# Properties predicted by machine learning for known or invented materials (not calculations)

1. a-Si0.58Nb0.36P0.06O2.21: ML-r2SCAN (remark: a learned potential made the glass) static dielectric constant 7.4
2. a-Ta0.1Si0.26N0.07H0.57 (density 1.856 g/cm³): ML-r2SCAN (remark: a learned potential made the glass) static dielectric constant 9
3. a-Lu0.1As0.31Se0.59: ML-r2SCAN (remark: a learned potential made the glass) static dielectric constant 13
4. amorphous Zr63Mo25Ge12 oxide: ML-r2SCAN (remark: a learned potential made the glass) static dielectric constant 18